Co2PtS4 (Fd-3m) was studied in ML-DFT (r2SCAN), where its heat of formation equals -0.4 eV atom⁻¹. Within ML-DFT (r2SCAN), double perovskite GdNbO6Sr2 is found to have a heat of formation of -3.4 eV atom⁻¹. The (013) surface of FeOSeSr (No. 62) was studied in ML-DFT (r2SCAN), where its valence band maximum below the vacuum level equals 3.5 eV. Within ML-DFT (r2SCAN), the (10-11) surface of Al3MgPt3 (No. 148) is found to have an E_vac − E_F of 4.1 eV. Within ML-r2SCAN with hybrid band edges, amorphous Ho0.7Hf0.3O1.65 on monolayer MoS2 (remark: a learned potential made the glass; this method failed a lab check; 4f levels left out) is found to have a conduction band discontinuity (Ho0.7Hf0.3O1.65 relative to MoS2) of 3.3 eV. amorphous Al50Fe30Mg20 oxide was studied in ML-DFT (r2SCAN) (remark: a learned potential made the glass), where its formation energy per atom equals -2.8 eV atom⁻¹. Within ML-DD-RSH-CAM, interstitial N (N_i) in AlN2Y (No. 26) (remark: further charges may be stable) is found to have a (0/-) charge transition level above the VBM of 1.9 eV. Bi8Cu8Si7Sn (No. 123) was studied in ML-DFT (r2SCAN), where its heat of formation equals 0.1 eV atom⁻¹. Within ML-hybrid DFT (HSE06), Cl2FGa (No. 176) is found to have a predicted bandgap of 5.5 eV. Within ML-hybrid DFT (HSE06), Sr substituting for Ag (Sr_Ag) in Ag2CdS2Se2Sn (No. 42) (remark: further charges may be stable) is found to have a (+/0) charge transition level above the VBM of 0.9 eV. Within ML-r2SCAN+rVV10, SrAuAlO6 (P312) is found to have a predicted bandgap of 1.2 eV. Within ML-r2SCAN+rVV10, the X2 oxyorthosilicate-type Y2SiO5(−111)/Cd(0001) interface (remark: this method failed a lab check) is found to have an interfacial work of separation of 0.7 J/m2. a-Se0.38S0.29Ga0.11Al0.11Sb0.11 was studied in an ML model of a learned potential, where its specific mass equals 4.0 g cm⁻³. Pd3W on amorphous SiO2 was studied in ML-DFT (r2SCAN) (remark: a learned potential made the glass), where its work of separation W_sep without relaxation equals 0.3 J/m2. Within ML-r2SCAN+rVV10 with HSE06 band edges, the monoclinic tungsten trioxide-type WO3(−101)/Al3Sc(111) interface is found to have an n-SBH of -0.1 eV. Within ML-r2SCAN with HSE06 band edges, Cu on Zn's site in Cu2ZnGeS4 (Pmn21) (in the growth that favours it most) (remark: further charges may be stable) is found to have a formation energy for E_F in the middle of the band gap of -0.1 eV.